All results below come from a machine-learned surrogate that estimates what the named method would give; none is a calculation or measurement. Some random noise has been added.

With the estimated r2SCAN functional, the relaxed work of separation (cost per unit area of detaching the film, with the impurity on the more favourable face) for the AgMg(110)/Mg-ended MgB2(0001) (aluminium diboride structure) stack with an amount of H equivalent to 1/4 ML between the layers (remark: not checked against measurements) works out to 1.49 J/m2.
Within the estimated r2SCAN+rVV10 approximation, the relaxed film-substrate work of separation for a film of Rh(001) on ZrO2(100) (polar orthorhombic hafnia structure) with an amount of S equivalent to 0.38 ML at the interface (remark: this method failed a lab check: a work of adhesion's change between two substrates) takes the value about 0.4 J/m².
Estimated HSE06 association energy (energy released on pairing, with all species neutral) for the Bi_O substitutional defect in the first coordination shell of an extra Mn atom between lattice sites in In2O3 (Ia-3): about 1.1 eV.
In estimated r2SCAN, the relaxed work of adhesion associated with the interface between TiN(001) and tungsten carbide-type TaN(10-10) containing 7.1e14 atoms/cm² of Cr (remark: not checked against measurements) is about 2.1 J/m2.
In the estimated r2SCAN description of the Al(111)/Nb-ended aluminium diboride-type NbB2(0001) junction incorporating 10.3 atoms/nm² of Cl (remark: not checked against measurements), the relaxed separation work is 0.10 J/m².
Applied to the Ni3Si/SiGe(001) heterointerface hosting one B atom in place of a host Si atom (remark: an idealized interface), estimated r2SCAN gives the solute segregation energy (energy with the dopant at its preferred interface site less that with it in the semiconductor) as -0.5 eV.
Turning to an interface holding 5.1 atoms of F per square nanometre between Sn(100) and ZnO(10-10) (wurtzite structure) (remark: not checked against measurements), the estimated r2SCAN work of separation amounts to 0.9 J/m2.
At the estimated r2SCAN level, the dopant segregation energy for PtAl2 on Ge(001) with an interstitial Cr atom at the interface (remark: an idealized interface) is about -2.7 eV.
System: Cl occupying one F site as a nearest neighbour of interstitial vanadium in fluorite CaF2; functional: estimated HSE06; neutral complex binding energy: -0.3 eV.
With the estimated HSE06 functional, the association energy (energy released on pairing, with all species neutral) for the first-neighbour pair formed by Be at a site normally held by Ge and the Cr interstitial in SiGe (F-43m) works out to 2.3 eV.
We report the estimated HSE06 interstitial-to-cluster binding energy for a vacancy with two N on neighbouring lattice sites in Ge (Fd-3m) after capturing interstitial O (remark: all defects neutral) as 1.9 eV.
Estimated r2SCAN interface segregation energy (referenced to the dopant inside the semiconductor, negative if the best interface site attracts it) for the Ta interstitial at the interface between PdBi2 and SiGe(110) (remark: an idealized interface): -2.02 eV.
The entry for the Fe-on-Ge substitution and a single H atom replacing Si on neighbouring sites in SiGe records the estimated HSE06 pair stabilization energy (energy saved by combining two neutral defects into a neutral complex) as about 1.44 eV.
Turning to Ta(110) bonded to rock salt-type NaCl(001) with 5.8 atoms of Mn per square nanometre in between (remark: not checked against measurements), the estimated r2SCAN interfacial work of separation amounts to 0.6 J/m².
For one Cr atom in an interstitial position placed at the YS (relaxed from COD 1539528)-on-Si(111) interface (remark: an idealized interface), we find the estimated r2SCAN segregation energy per dopant atom to be -0.6 eV.
Question: For a pair of adjacent defects in wurtzite AlN comprising the Ge-on-Al substitution and an interstitial O atom, what is the pair binding strength (energy by which the neutral pair lies below its separate neutral constituents) in estimated HSE06? Answer: 2.97 eV.
Modelling substitutional Bi on the Se site adjacent to the Br_Se substitutional defect in WSe2 (P63/mmc) with estimated HSE06, one finds that the association energy (energy released on pairing, with all species neutral) is about 1.0 eV.
At the estimated r2SCAN level, the relaxed work of separation (cost per unit area of detaching the film, with the impurity on the more favourable face) for Fe(110) bonded to CaO(001) (rock salt structure) with Cr impurities at 8.8e14 cm⁻² in between (remark: not checked against measurements) is 2.4 J/m2.
